Surrogate-model predictions

{"formula": "HfRu(110) grown on Ni2In3(01-11)", "xc": "ML-estimated r2SCAN+rVV10", "ideal work of separation (W_sep) [J/m2]": 2.71}